These calculated values have been blurred a little, so none is exact

| crystal | system | theory | donor ionization energy (+1/0) [eV] |
|---|---|---|---|
| ferroelectric orthorhombic hafnia | silicon at the hafnium position paired with the oxygen self-interstitial | approximate DFT-HSE06 | 4.44 |